Rough figures, taken from calculations and perturbed at random

Formula & Symmetry & Case & Functional & Remark & Result \\
\hline
monoclinic HfO2 & No. 14 & Mg–Lu defect pair (Mg(Hf)–Lu(Hf)) & approximate HSE06 & the host may rearrange around Lu_Hf–Mg_Hf(0); the host may rearrange around Lu_Hf–Mg_Hf(-1) & (-/0) acceptor level below the conduction band 4.57 eV \\
4H-SiC & P63mc & O on C's site next to Sc on Si's site & approximate HSE06 & - & complex binding energy ((O(C)-Sc(Si))[0] formed from O(C)[+] + Sc(Si)[-], > 0 is attractive) 1.8 eV \\
wurtzite AlN & P63mc & Hf on Al's site next to Zr on Al's site & approximate HSE06 & - & complex binding energy ((Hf(Al)-Zr(Al))[0] formed from Hf(Al)[0] + Zr(Al)[0], > 0 is attractive) 1.22 eV \\
monoclinic Ga2O3 & - & Ga–In defect pair (Ga(i)–In(Ga)) & approximate HSE06 & - & complex binding energy (neutral defects, > 0 is attractive) 0.16 eV \\